Neural-network predictions for materials that may not exist (not calculations)

Formula; Space group; Theory; Elastic constant C12 [GPa]
Nb3Ti2TaZr6; Fd-3m; ML-r²SCAN; 102